# ML estimates (not simulated directly)

[ML-r²SCAN+rVV10] amorphous La90Zr10 oxynitride with 52% N (remark: a learned potential made the glass): average cation coordination number = 5.40
[ML-r²SCAN+rVV10] amorphous 70.1SiO2-29.9La2O3 (mol%) (remark: a learned potential made the glass): average cation coordination number = 5.53
[ML-r²SCAN+rVV10] amorphous 41.5SnO2-36.6SiO2-13.4Ta2O5-8.5Ga2O3 (mol%) (remark: a learned potential made the glass): average cation coordination number = 4.96
[ML-r²SCAN+rVV10] amorphous 27.1In2O3-40SiO2-15.7Ga2O3-17.1ZnO (mol%) (remark: a learned potential made the glass): average cation coordination number = 4.75
[ML-r²SCAN+rVV10] a-HfO1.607N0.262 (remark: a learned potential made the glass): average cation coordination number = 6.29
[ML-r²SCAN+rVV10] amorphous 54.7SiO2-24.2B2O3-11.2SrO-9.9GeO2 (mol%) (remark: a learned potential made the glass): average cation coordination number = 3.88
[ML-r²SCAN+rVV10] amorphous 47.1Ta2O5-47.1TeO2-5.9HfO2 (mol%) (remark: a learned potential made the glass): average cation coordination number = 5.17
[ML-r²SCAN+rVV10] amorphous 73.4ZrO2-26.6Al2O3 (mol%) (remark: a learned potential made the glass): average cation coordination number = 5.75
[ML-r²SCAN+rVV10] amorphous Ga43Al32Zn17Si8 oxide (remark: a learned potential made the glass): average cation coordination number = 4.42
[ML-r²SCAN+rVV10] amorphous Ge46Zr29Si14Zn11 oxide (remark: a learned potential made the glass): average cation coordination number = 4.81
[ML-r²SCAN+rVV10] amorphous 62.1ZrO2-24.2Ga2O3-13.7TeO2 (mol%) (remark: a learned potential made the glass): average cation coordination number = 5.50
[ML-r²SCAN+rVV10] amorphous 48HfO2-14.3Y2O3-22.9ZrO2-14.9SiO2 (mol%) (remark: a learned potential made the glass): average cation coordination number = 6.16
[ML-r²SCAN+rVV10] a-Te0.84Zr0.16O0.24N1.173 (remark: a learned potential made the glass): average cation coordination number = 4.58
[ML-r²SCAN+rVV10] a-Sr0.42Zr0.32Hf0.26O0.807N0.516 (remark: a learned potential made the glass): average cation coordination number = 5.61
[ML-r²SCAN+rVV10] amorphous Y41Al30W21Sr8 oxynitride with 20% N (remark: a learned potential made the glass): average cation coordination number = 5.45
[ML-r²SCAN+rVV10] amorphous 36Ga2O3-24In2O3-40SnO2 (mol%) (remark: a learned potential made the glass): average cation coordination number = 5.27
[ML-r²SCAN+rVV10] amorphous 59.2SnO2-11.7In2O3-21.2HfO2-7.8ZnO (mol%) (remark: a learned potential made the glass): average cation coordination number = 5.85
[ML-r²SCAN+rVV10] amorphous 33.3In2O3-25.4Ta2O5-41.3SnO2 (mol%) (remark: a learned potential made the glass): average cation coordination number = 5.81
[ML-r²SCAN+rVV10] amorphous 84.4TiO2-15.6Y2O3 (mol%) (remark: a learned potential made the glass): average cation coordination number = 6.05
[ML-r²SCAN+rVV10] amorphous 63.9SiO2-16.3B2O3-14.3Li2O-5.4Al2O3 (mol%) (remark: a learned potential made the glass): average cation coordination number = 3.74
[ML-r²SCAN+rVV10] amorphous 94HfO2-6GeO2 (mol%) (remark: a learned potential made the glass): average cation coordination number = 6.32
[ML-r²SCAN+rVV10] amorphous 41.8Al2O3-58.2SiO2 (mol%) (remark: a learned potential made the glass): average cation coordination number = 4.27
[ML-r²SCAN+rVV10] amorphous As38Mg29In27Sn6 oxide (remark: a learned potential made the glass): average cation coordination number = 5.06
[ML-r²SCAN+rVV10] amorphous Cu70Y30 oxide (remark: a learned potential made the glass): average cation coordination number = 5.05